Estimates, from a fitted model

# ML-estimated atomic volume [Å³]; ML-estimated total thermal conductivity [W m⁻¹ K⁻¹]; ML-estimated melting point T_m [K]
HgPtSc | 18.74 26 1535
H3Hf2O11PZn3 | 10.72 1.8 1326
AgEr3S6Sr | 22.9 1.2 1739
HoH11Br2O6 | 11.29 1.3 606
B4Cr3Na2O13Tm | 10.14 3.9 1750
GdH4N2O7Si6 | 12.96 2.9 1042